Predictions of a model fitted to DFT:

- AcH2I in P-3m1, La substitutional on Ac (La_Ac): an ML model of the study of a defect (r²SCAN+rVV10, against HSE06's band edges) (remark: further charges may be stable) E_f(defect) at EF = (EV + EC)/2 for the most favorable chemical potentials 0.36 eV
- Bi6GeTe10 in R-3m, interstitial H (H_i), growth conditions giving the lowest defect formation energy: ML-r²SCAN+rVV10 with HSE06 band edges (remark: further charges may be stable) formation energy with the Fermi level at midgap 1.52 eV
- Sr5As2S2 in P-4m2, As antisite on the Sr site (As_Sr), growth conditions giving the lowest defect formation energy: ML-r²SCAN+rVV10 with HSE06 band edges (remark: further charges may be stable) formation energy with the Fermi level at midgap 2.11 eV
- HfPdGe2O7 in C2, Al substitutional on Ge (Al_Ge), growth conditions giving the lowest defect formation energy: ML-r²SCAN with HSE06 band edges (remark: further charges may be stable) formation energy with the Fermi level at midgap 0.15 eV
- HgZnS2 in Cm, interstitial S, in the growth that favours it most: ML-r²SCAN+rVV10 with HSE06 band edges (remark: further charges may be stable) formation energy with the Fermi level at midgap 1.55 eV
- BaSiN2 in Cmce, P substitutional on N (P_N), growth conditions giving the lowest defect formation energy: ML-r²SCAN with HSE06 band edges (remark: further charges may be stable) formation energy with the Fermi level at midgap 2.36 eV
- zinc sulfide in P6_3mc, P substitutional on S (P_S), growth conditions giving the lowest defect formation energy: ML-r²SCAN with HSE06 band edges (remark: further charges may be stable) formation energy with the Fermi level at midgap 0.54 eV
- YBi2ScO6 in R3, Pb substitutional on Bi (Pb_Bi), growth conditions giving the lowest defect formation energy: ML-r²SCAN with HSE06 band edges (remark: further charges may be stable) formation energy with the Fermi level at midgap -0.20 eV
- TiIrSb in F-43m, interstitial Zn (Zn_i): an ML model of the study of a defect (r²SCAN+rVV10, against HSE06's band edges) (remark: further charges may be stable) E_f(defect) at EF = (EV + EC)/2 for the most favorable chemical potentials 2.80 eV
- ruthenium diantimonide in Pnnm, Ge substitutional on Sb (Ge_Sb), growth conditions giving the lowest defect formation energy: ML-r²SCAN with HSE06 band edges (remark: further charges may be stable) formation energy with the Fermi level at midgap 0.54 eV
- Li3BO3 in P21/c, Mg on Li's site, in the growth that favours it most: ML-r²SCAN with HSE06 band edges (remark: further charges may be stable) formation energy with the Fermi level at midgap 0.23 eV
- SnGe2O6 in C2, N substitutional on O (N_O), growth conditions giving the lowest defect formation energy: ML-r²SCAN with HSE06 band edges (remark: further charges may be stable) formation energy with the Fermi level at midgap 3.36 eV
- CdS2 in Pa-3, Al substitutional on S (Al_S), growth conditions giving the lowest defect formation energy: ML-r²SCAN with HSE06 band edges (remark: further charges may be stable) formation energy with the Fermi level at midgap 3.43 eV
- NaCuGa2O4 in P-6m2, Na antisite on the Cu site (Na_Cu), growth conditions giving the lowest defect formation energy: ML-r²SCAN with HSE06 band edges (remark: further charges may be stable) formation energy with the Fermi level at midgap 0.87 eV
- BaBiBS4 in C2/m, interstitial H (H_i), growth conditions giving the lowest defect formation energy: ML-r²SCAN with HSE06 band edges (remark: further charges may be stable) formation energy with the Fermi level at midgap 0.84 eV
- ordered CdTe0.75Se0.25 in P-43m, N substitutional on Se (N_Se), growth conditions giving the lowest defect formation energy: ML-r²SCAN+rVV10 with HSE06 band edges (remark: further charges may be stable) formation energy with the Fermi level at midgap 2.83 eV